Machine-learning estimates, not calculations

When Si on C's site next to interstitial Li in 4H-SiC (P63mc) is calculated with ML-DFT-HSE06, the complex binding energy for Fermi energy at the conduction band edge (isolated defects minus complex) is 0.52 eV.